Surrogate-model predictions

Calculations on diffusion of interstitial S in GaAs (2- charge state) with ML-estimated HSE yield a migration barrier of 1.1 eV.

Calculations on C on O's site next to N on O's site in rutile TiO2 [P42/mnm] with estimated HSE yield a binding energy (positive if they attract) (Fermi level at mid-gap) of 1.5 eV.

Calculations on a Si–Mn defect pair (Si_{Sn}–Mn_{i}) in cassiterite (SnO2) with ML-estimated HSE (remark: shallow levels aren't counted) yield a transition level above valence band (+3/+2) of 1.43 eV.

Calculations on an Ag–Lu defect pair (Ag_{In}–Lu_{In}) in InP with ML-estimated HSE (remark: shallow levels aren't counted) yield a transition level above valence band (-1/-2) of 0.59 eV.

With estimated HSE, we obtain for a Fe–Li defect pair (Fe_{Hf}–Li_{i}) in monoclinic HfO2 a binding energy (positive if they attract) (Fe_Hf(0) + Li_i(+1) → Fe_Hf–Li_i(+1)) of 0.39 eV.

With ML-predicted HSE, we obtain for a Li–H defect pair (Li_{Si}–H_{i}) in Si a binding energy (positive if they attract) (Fermi level at the valence band's top) of 1.22 eV.

Calculations on a Be–Nb defect pair (Be_{Si}–Nb_{Si}) in zircon (ZrSiO4) with ML-estimated HSE yield a binding energy (positive if they attract) (Fermi level at mid-gap) of 0.92 eV.

Calculations on diffusion of interstitial Cr in CaF2 [Fm-3m] (fluorite-type, 2+ charge state) with ML-estimated r²SCAN yield a migration barrier of 1.72 eV.

With ML-predicted HSE, we obtain for an Ag–H defect pair (Ag_{In}–H_{i}) in bixbyite In2O3 [Ia-3] a binding energy (positive if they attract) (between neutral defects) of 2.39 eV.

Calculations on a C–Zn defect pair (C_{O}–Zn_{Sn}) in tetragonal SnO with surrogate HSE yield a binding energy (positive if they attract) (C_O(0) + Zn_Sn(0) + 2 h⁺ → C_O–Zn_Sn(+2)) of 2.63 eV.

With ML-predicted HSE, we obtain for Ga on Al's site next to Sr on Al's site in α-Al2O3 [R-3c] (remark: shallow levels aren't counted) a transition level above valence band (-1/-3) of 7.76 eV.

With ML-predicted HSE, we obtain for Hf on Ga's site next to Sr on Ga's site in zinc-blende GaP [F-43m] a binding energy (positive if they attract) (Hf_Ga(+1) + Sr_Ga(0) → Hf_Ga–Sr_Ga(+1)) of 0.19 eV.

With ML-estimated r²SCAN, we obtain for F migration by the interstitial mechanism in InGaAs2 [P-4m2] (ordered zinc-blende, charge +1) a migration barrier of 1 eV.

Calculations on a Ti–Co defect pair (Ti_{Mo}–Co_{i}) in 2H-MoS2 [P6_3/mmc] with surrogate HSE yield a binding energy (positive if they attract) (Ti_Mo(-1) + Co_i(+1) → Ti_Mo–Co_i(0)) of 0.7 eV.

With ML-predicted r²SCAN, we obtain for diffusion of interstitial Ag in GaN (2+ charge state) a migration barrier of 0.81 eV.

Calculations on Ge on Zn's site next to S on O's site in InGaZnO4 [P2/m] (an ordered alloy) with ML-estimated HSE yield a binding energy (positive if they attract) (Ge_Zn(+2) + S_O(+2) → Ge_Zn–S_O(+4)) of -1.44 eV.

Calculations on a Ga–Na defect pair (Ga_{Se}–Na_{i}) in ZnSe with ML-predicted HSE (remark: shallow levels aren't counted) yield a transition level above valence band (+2/+1) of 0.24 eV.

With ML-estimated HSE, we obtain for a Sc–Zr defect pair (Sc_{B}–Zr_{B}) in hexagonal BN a binding energy (positive if they attract) (Fermi level at the conduction band's bottom) of 0.72 eV.

Calculations on W migration by the interstitial mechanism in ZnS [F-43m] (zinc-blende, charge +1) with surrogate r²SCAN yield a migration barrier of 1.08 eV.

With ML-HSE, we obtain for a Re–Ti defect pair (Re_{Ga}–Ti_{Ga}) in beta-Ga2O3 [C2/m] a binding energy (positive if they attract) (Re_Ga(0) + Ti_Ga(0) → Re_Ga–Ti_Ga(0)) of 0.05 eV.

With ML-estimated HSE, we obtain for an As–Bi defect pair (As_{C}–Bi_{C}) in C [Fd-3m] a binding energy (positive if they attract) (between neutral defects) of 1.77 eV.

With ML-HSE, we obtain for a Fe–La defect pair (Fe_{Zr}–La_{Zr}) in monoclinic ZrO2 (remark: shallow levels aren't counted) a transition level above valence band (+1/0) of 0.7 eV.

Calculations on La on Ge's site next to P on Ge's site in rutile GeO2 [P42/mnm] with ML-HSE yield a binding energy (positive if they attract) (between neutral defects) of 3.83 eV.

With ML-estimated HSE, we obtain for a Sb–Sc defect pair (Sb_{Sc}–Sc_{O}) in cubic Sc2O3 [Ia-3] (remark: shallow levels aren't counted) a transition level above valence band (+7/+5) of 1.59 eV.

Calculations on W on La's site next to interstitial H in hexagonal La2O3 [P-3m1] with estimated HSE (remark: shallow levels aren't counted) yield a transition level above valence band (-3/-4) of 5.01 eV.

Calculations on a B–Sr defect pair (B_{C}–Sr_{Si}) in 4H-SiC [P6_3mc] with ML-estimated HSE yield a binding energy (positive if they attract) (between neutral defects) of 1.93 eV.

Calculations on a Fe–Si defect pair (Fe_{Al}–Si_{Al}) in AlN with ML-HSE yield a binding energy (positive if they attract) (Fe_Al(-1) + Si_Al(+1) → Fe_Al–Si_Al(0)) of 0.7 eV.

With surrogate HSE, we obtain for In on Mg's site next to Ti on Mg's site in MgO [Fm-3m] (remark: shallow levels aren't counted) a transition level above valence band (0/-1) of 6.46 eV.

With surrogate HSE, we obtain for a B–vacancy defect pair (B_{Si}–V_{Si}) in alpha-quartz SiO2 [P3_221] a binding energy (positive if they attract) (B_Si(-1) + v_Si(-3) → B_Si–v_Si(-4)) of -1.23 eV.

Calculations on N on Ge's site next to interstitial O in zinc-blende SiGe [F-43m] (an ordered alloy) with estimated HSE yield a binding energy (positive if they attract) (N_Ge(-1) + O_i(0) → N_Ge–O_i(-1)) of 0.97 eV.

Calculations on diffusion of interstitial Fe in ordered Hf0.5Zr0.5O2 [Pc] (ordered ferroelectric, 1+ charge state) with ML-predicted r²SCAN yield a migration barrier of 1.95 eV.

With ML-estimated HSE, we obtain for vacancy-assisted diffusion of substitutional Se on O sites in LiTaO3 [R3c] (rhombohedral, 2+ charge state) a migration barrier of 2.37 eV.